Please note that all values here are machine-learned estimates of the indicated method's results, not actual calculations or measurements. Some random noise has been added.

The bulk-to-interface transfer energy (dopant energy at the best interface site minus that in the semiconductor) for the In-on-Si substitution at the interface that Si (100) forms with Pt (fcc) (remark: an idealized interface), according to ML-estimated DFT-r2SCAN, is -1.1 eV.
Q: What is the ML-estimated DFT-r2SCAN segregation energy per dopant atom for one Ta atom in an interstitial position at the a-Sc0.9Si0.1O1.55/Ge (100) interface (remark: an idealized interface; a learned potential made the glass)? A: -6.5 eV.
ML-estimated DFT-r2SCAN energy of segregation (dopant at the optimal interface site minus dopant in the semiconductor) for the Ge-on-Si substitution in the interfacial region of Ca5Ge3 (relaxed from COD 1525750)/Si (100) (remark: an idealized interface): -0.3 eV.
We consider the La2Ni3/Si (110) interface with substitutional B on the Si site (remark: an idealized interface), for which the ML-estimated DFT-r2SCAN best-site segregation energy (interface minus semiconductor interior) is -0.6 eV.
Modelling substitutional Be at the interface of Si (100) with an overlayer of a-CaO (remark: an idealized interface; a learned potential made the glass) with ML-estimated DFT-r2SCAN, one finds that the segregation energy (energy change on moving the dopant from inside the semiconductor to its most stable interface site) is -1.17 eV.
The ML-estimated DFT-r2SCAN data give the dopant segregation energy (best interface site relative to the semiconductor interior, negative if the interface is preferred) for C on the Si sublattice sitting between the Os film and the Si (100) surface (remark: an idealized interface) as about -0.6 eV.
The ML-estimated DFT-r2SCAN data give the best-site segregation energy (interface minus semiconductor interior) for Mn at an interstitial site at the interface that SiGe3 (001) forms with a-Dy0.6Hf0.4O1.7 (remark: an idealized interface; a learned potential made the glass) as -4.85 eV.
For the segregation energy per atom (most stable interface position minus a position inside the semiconductor) of the O interstitial sitting between the Er5Si3 (Mn5Si3 type) film and the Si (100) surface (remark: an idealized interface), ML-estimated DFT-r2SCAN yields -2.1 eV.
Checked the ML-estimated DFT-r2SCAN segregation energy per dopant atom for Al substituting for Si at the interface of Si (111) with an overlayer of YTe (relaxed from COD 9008769) (remark: an idealized interface) and got -1.2 eV.
Turning to a single W interstitial at the buried interface of EuSi2 (ThSi2 type)-covered Si (110) (remark: an idealized interface), the ML-estimated DFT-r2SCAN interfacial segregation energy amounts to about -2.7 eV.
As for Te at a site normally held by Si at the interface of Si (100) with an overlayer of AuSn (remark: an idealized interface), the segregation energy (final minus initial energy as the dopant leaves the semiconductor interior for the best interface site) with ML-estimated DFT-r2SCAN comes out at -1.71 eV.
[ML-estimated DFT-r2SCAN] The interfacial segregation energy for the YSi/SiGe (110) interface with a single Mo interstitial (remark: an idealized interface) is -1.9 eV.
The interface segregation energy (referenced to the dopant inside the semiconductor, negative if the best interface site attracts it) obtained with ML-estimated DFT-r2SCAN for the Pd_i defect at the buried interface of In-covered Ge (111) (remark: an idealized interface) is about -1.8 eV.
According to ML-estimated DFT-r2SCAN, the interface segregation energy for the vanadium interstitial at an interface site in the NiGa/SiGe (100) stack (remark: an idealized interface) equals about -2.0 eV.
The predicted segregation energy for a-Ga2O3 on Si (100) with interstitial Au at the interface (remark: an idealized interface; a learned potential made the glass), using ML-estimated DFT-r2SCAN, is -1.6 eV.
Result for one N atom in place of a host Si atom at the plane of contact between TiNi3 (relaxed from COD 1010452) and Si (111) (remark: an idealized interface), ML-estimated DFT-r2SCAN level, energy of segregation (dopant at the optimal interface site minus dopant in the semiconductor): -3.0 eV.
Turning to an interface between IrO2 (rutile type) and SiGe (100) containing interstitial N (remark: an idealized interface), the ML-estimated DFT-r2SCAN minimum segregation energy (interface minus semiconductor interior, at the most favourable site) amounts to -1.9 eV.
Evaluating the best-site segregation energy (interface minus semiconductor interior) for S on a host lattice site placed at the ZrMo2-on-Si (111) interface (remark: an idealized interface) with ML-estimated DFT-r2SCAN gives about -2.2 eV.
